Approximate values from a learned model.

With ML-r2SCAN+rVV10, we obtain for a Pt(111)/AlWO₄(20-1) junction (remark: this method failed a lab check) a work of interfacial separation of 1.11 J m⁻². With ML-hybrid DFT (HSE06), we obtain for AgF₅Os (space group Immm) a clamped-ion dielectric permittivity ε(∞) of 2.69. With ML-DFT (r2SCAN), we obtain for largely disordered Ti₃Pd deposited on a-Al₂O₃, with 2 O/nm² at the interface (remark: a learned potential made the glass; this method failed a lab check) an effective work function of the metal on the dielectric of 3.76 eV. Calculations on the (102) surface plane of Ba₆HfO₈ (space group Fmmm) with ML-DFT (r2SCAN) yield an ionization potential (IP) of 3.20 eV.